Estimates for ideal, clean interfaces

At the estimated r2SCAN+rVV10 level, P-3m1 CaZn2As2(10-11) on P4/nmm LaOF(001) shows a work of separation W_sep of 1 J/m2.
According to estimated r2SCAN+rVV10, the bcc Na(110)/hexagonal ZnO(11-20) interface (remark: this method failed a lab check: work of separation) has a work of separation W_sep of 1 J/m2.
According to estimated r2SCAN+rVV10, Fd-3m YNi2(100) on I4/mmm Y2BiO2(001) has a work of separation W_sep of 2.2 J/m2.
At the estimated r2SCAN+rVV10 level, F-43m NiMnSb(111) on P63mc InN(10-10) (remark: this method failed a lab check: work of separation) shows a work of separation W_sep of 2.5 J/m2.
According to estimated r2SCAN+rVV10, the cubic SrMg(111)/rhombohedral RbTmO₂(0001) interface (remark: this method failed a lab check: work of separation) has a work of separation W_sep of 0.2 J/m2.
At the estimated r2SCAN+rVV10 level, the hexagonal WC(10-11)/rhombohedral LiRhO₂(10-14) interface (remark: this method failed a lab check: work of separation) shows a work of separation W_sep of 3.3 J/m2.
According to estimated r2SCAN+rVV10, La(001) on ZrC(001) (rock salt structure) (remark: this method has passed no lab check, and failed one on pairs that react) has a work of separation W_sep of 2 J/m2.
According to estimated r2SCAN+rVV10, the β-Mo₂N(101)/cubic ZrIr₃(100) interface has a work of separation W_sep of 5.7 J/m2.
At the estimated r2SCAN+rVV10 level, P-3m1 Co2AlSi2(0001) on Ccce AuSn4(010) shows a work of separation W_sep of 1.4 J/m2.
According to estimated r2SCAN+rVV10, the bcc Nb(100)/hexagonal Zr(10-10) interface has a work of separation W_sep of 4 J/m2.
At the estimated r2SCAN+rVV10 level, the hexagonal MoN(10-10)/hexagonal NbSi₂(0001) interface shows a work of separation W_sep of 3.3 J/m2.
According to estimated r2SCAN+rVV10, the orthorhombic Ta₅B₆(010)/cubic PdCu₃(100) interface has a work of separation W_sep of 5.1 J/m2.
According to estimated r2SCAN+rVV10, P63/mmc AlTi4N3(0001) on Cmcm YGe(001) has a work of separation W_sep of 2.8 J/m2.
At the estimated r2SCAN+rVV10 level, the orthorhombic FeB(210)/monoclinic ZrTe₃(001) interface shows a work of separation W_sep of 0.9 J/m2.
According to estimated r2SCAN+rVV10, the cubic Ir(111)/C15 YPt₂(111) interface has a work of separation W_sep of 4.4 J/m2.
According to estimated r2SCAN+rVV10, the ε-ZnO₂H₂(001)/cubic BeS(111)B interface has a work of separation W_sep of 1.3 J/m2.
At the estimated r2SCAN+rVV10 level, the cubic ZrRu(100)/cubic NiMnSb(100) interface shows a work of separation W_sep of 3.9 J/m2.
According to estimated r2SCAN+rVV10, the orthorhombic SrRuO₃(100)/rhombohedral CaPdF₆(01-12) interface (remark: this method failed a lab check: work of separation) has a work of separation W_sep of 3 J/m2.
According to estimated r2SCAN+rVV10, the cubic Ir(111)/monoclinic LaNbO₄(010) interface (remark: this method failed a lab check: work of separation) has a work of separation W_sep of 1.1 J/m2.
At the estimated r2SCAN+rVV10 level, the tetragonal MnIr(112)/orthorhombic Sr₂Ge(100) interface (remark: this method failed a lab check: work of separation) shows a work of separation W_sep of 2.1 J/m2.
At the estimated r2SCAN+rVV10 level, the trigonal PtSe₂(0001)/tetragonal MgF₂(110) interface (remark: this method failed a lab check: work of separation) shows a work of separation W_sep of 0.3 J/m2.
According to estimated r2SCAN+rVV10, the tetragonal NbPd₃(112)/B2 TbMg(111) interface has a work of separation W_sep of 3.1 J/m2.
According to estimated r2SCAN+rVV10, the Sr(001)/α-cristobalite-type SiO₂(101) interface (remark: this method failed a lab check: a work of adhesion's change between two substrates) has a work of separation W_sep of 0.3 J/m2.
According to estimated r2SCAN+rVV10, the Y(0001)/PtCoO₂(01−12) interface (remark: this method has passed no lab check, and failed one on pairs that react) has a work of separation W_sep of 4.1 J/m2.